# Predictions of a model fitted to DFT for known or invented materials

| Crystal | Space group | System | Theory | Remark | Result |
|---|---|---|---|---|---|
| MoW4C5 | Amm2 | neutral C vacancy, C-rich | ML-r²SCAN | - | E_f 2.42 eV |
| amorphous Ti68Ta32 oxide | - | - | ML-r2SCAN with HSE06's shift | a learned potential made the glass; this method failed a lab check | predicted E_g (Tauc) 4.14 eV |
| amorphous 54.2SiO₂·41.7ZrO₂·4.2La₂O₃ | - | - | ML-r2SCAN+rVV10 | a learned potential made the glass | Young's modulus of elasticity 84 GPa |
| Gd₃Sc₂Si₅ | P2₁ | - | ML-r²SCAN | - | electron-phonon resistivity at 300 K 95 μΩ cm |
| YPdPtIn | P6₃mc | - | ML-r²SCAN | - | Drude plasma energy ħΩ_p 4.98 eV |
| HfO₂ | P2₁/c | point defect W_Hf | ML-r²SCAN | further charges may be stable | E(+/0) - E_VBM 3.41 eV |
| Tl2Pd(SeO4)2 | Pca21 | - | ML-r²SCAN | - | hole effective mass m_h* 7.9 mₑ |
| In₅As₄ | Cmc2₁ | (110) facet | ML-r²SCAN | - | work function φ 4.40 eV |
| BP | P6₃mc | point defect Ge_P | ML-HSE | further charges may be stable | E(+/0) - E_VBM 0.01 eV |
| KTaO₃/La₀.₅Y₀.₅Sc₀.₅In₀.₅O₃ interface (substrate: KTaO₃(001)) | - | - | an ML model of a dielectric-dependent hybrid+SOC | this method failed a lab check | band offset VBM(KTaO₃) − VBM(La₀.₅Y₀.₅Sc₀.₅In₀.₅O₃) -0.02 eV |
| Zr₃ZnPb₈O₂₂ | I4̄m2 | - | ML-GW (G0W0@r2SCAN) | - | predicted band gap 1.29 eV |
| 1L SnS/In(101) | - | - | ML-r2SCAN+rVV10 | - | rigid work of separation 0.50 J/m2 |
| NiV₃(PO₄)₆ | P1 | - | ML-r2SCAN+U | - | hole effective mass m_h* 8.9 mₑ |
| Zr₈Ni₃Cu | C222 | - | ML-r²SCAN | - | elastic shear modulus 22.8 GPa |
| In0.9375Ga0.0625As0.9375Sb0.0625/Al0.0625Ga0.9375Sb on InP0.625Sb0.375(001) | - | - | ML-HSE06+SOC | this method failed a lab check | band offset CBM(Al₀.₀₆₂₅Ga₀.₉₃₇₅Sb) − CBM(In₀.₉₃₇₅Ga₀.₀₆₂₅As₀.₉₃₇₅Sb₀.₀₆₂₅) 0.91 eV |
| interface between CuAu(101) and BaSO₄(001) (baryte type) | - | - | ML-r2SCAN+rVV10 with HSE06 band edges | - | Schottky barrier Φ_n 4.48 eV |
| β-AlGaO₃/β-Ga₂O₃ interface (substrate: β-Al₀.₂₅Ga₁.₇₅O₃(001)) | - | - | an ML model of a dielectric-dependent hybrid+SOC | this method failed a lab check | band offset CBM(β-Ga₂O₃) − CBM(β-AlGaO₃) -0.93 eV |
| Bi(0001) on SiO2(110) (rutile structure) | - | - | ML-r2SCAN+rVV10 | this method failed a lab check | separation work 0.32 J/m2 |
| NpH2 | Fm-3m | - | ML-r²SCAN | - | electron-phonon resistivity at 300 K 33.2 μΩ cm |
| a-Hf₀.₅₃Sc₀.₂₉Al₀.₁₅Zr₀.₀₃O₀.₈₉N₀.₅₉₃ | - | - | ML-r²SCAN | a learned potential made the glass | low-frequency dielectric constant 21.7 |
| Hf₂₁Ti₂₂Si₂₅C | Cc | - | ML-r²SCAN | - | E_f -0.82 eV atom⁻¹ |
| Rb₃BAs₂ | C2/c | (111̄) facet, from the bulk band edges | ML-HSE | - | E_vac − E_VBM 3.19 eV |
| orthorhombic perovskite YScO₃(100) on tetragonal ZnF₂(100) | - | - | ML-r2SCAN+rVV10 with HSE06 band edges | - | band offset VBM(YScO₃) − VBM(ZnF₂) 1.81 eV |
| interface between Cu₃Au(111) and HfO₂(100) (polar orthorhombic hafnia structure) | - | - | ML-r2SCAN+rVV10 with HSE06 band edges | - | Schottky barrier Φ_n 1.94 eV |
| Zr₇SnMo₁₆O₆₄ | C2/m | - | ML-r2SCAN+U | - | E_f -2.41 eV atom⁻¹ |
| TiCrAlC | P6₃mc | (101̄0) facet | ML-r²SCAN | - | surface energy per unit area 1.99 J/m2 |
| KNa2In3Cl6 | C2/m | - | ML-r2SCAN+rVV10 | - | E_f -1.56 eV atom⁻¹ |
| Zr₂Ta₆NbSi₂C₄ | P3m1 | - | ML-r²SCAN | - | E_f -0.72 eV atom⁻¹ |
| Zn₂Cd₂HgGe₄Se₉ | Pmn2₁ | - | ML-r2SCAN+rVV10 | - | E_f -0.44 eV atom⁻¹ |
| Mg₂Pd₃Ag₂ | R3̄m | interchange of one Pd atom and one Ag atom, charge: 0 | ML-r²SCAN | - | ΔE for site exchange of a nearby atom pair 0.25 eV |
| RhCuAg | P4/nmm | interchange of one Cu atom and one Ag atom, charge: 0 | ML-r²SCAN | - | ΔE for site exchange of a nearby atom pair 0.11 eV |
| body-centered cubic Nb | - | single titanium impurity atom | ML-r²SCAN | - | solution enthalpy referenced to the pure solute element 0.20 eV |